Neural-network predictions for possibly hypothetical materials:

When YGa₄Te₃AsS₃ [P6̄2m] is calculated with ML-r2SCAN+rVV10, the shear modulus is 20 GPa.